Estimates, from a fitted model

For each compound: ML-estimated modulus of compression [GPa]; ML-estimated Debye temperature [K]; ML-estimated formation enthalpy [eV per atom]
Ta0.25Mn0.75 | 166 390 -0.12
In2ScSb3 | 50 200 -0.42
Ga4Gd2O9 (space group Pbam, no. 55) | 167 500 -2.80
ScO | 173 670 -3.18
ZnHO2 | 54 360 -1.31
ZrCsBr4 | 12.3 130 -1.86
AuNb | 186 280 -0.16
Ce2ScAsO7 | 127 430 -3.26
Tb0.1Tm1.07TaTe3 | 48.9 170 -0.97
K0.9Na1.1MgC2O6 (space group R-3m, no. 166) | 58 480 -2.14
BiTlO2 | 27.7 160 -1.04
Ba2CaCu2Bi2O8 | 65 300 -1.94
CuGe3 | 84 330 0.04
Al1.9Ga0.1Si | 79 450 -0.02
Cu6MgO5 | 115 300 -1.03
EuCaO3 | 121 410 -3.16